Output of a DFT surrogate for materials that may not exist (not first-principles results).

ML-HSE06 run on celsian-type BaAl₂Ge₂O₈, Hf_Ge defect (remark: further charges may be stable) finished: transition level above valence band (+1/0) = 1.1 eV
ML-r2SCAN+rVV10 with HSE06 band edges run on half-Heusler DyNiBi, Hf_Dy defect (remark: further charges may be stable; 4f levels left out) finished: transition level above valence band (+1/0) = 0.3 eV
ML-HSE06 run on Li1 Pb1 Se3 in P1̄, No. 2, As_Se defect (remark: further charges may be stable) finished: transition level above valence band (+1/0) = 0.5 eV
ML-r2SCAN with HSE06 band edges run on Mg5 O9 Zn4 in P3̄m1, No. 164, V_O defect (remark: further charges may be stable) finished: transition level above valence band (+1/0) = 2.8 eV